Neural-network predictions for known or invented materials

ML-DFT (r2SCAN) run on amorphous SiO2/HfO2 with an oxide layer of Sn, at 3.6×10¹⁴ cations/cm² (remark: a learned potential made the glass; this method failed a lab check; the HfO2 is largely crystalline) finished: Vt shift = -0.016 V
ML-DFT (r2SCAN) run on a-SiO2/(B,Ti)Ox/a-HfO2 (B:Ti = 50:50 in the interlayer) (remark: a learned potential made the glass; this method failed a lab check; the HfO2 is largely crystalline) finished: Vt shift = -0.112 V